ML-r2SCAN+rVV10 predicts that the C12H8Ag2FeN8 (100) surface (C2/c) has a surface energy of 0.26 J/m2.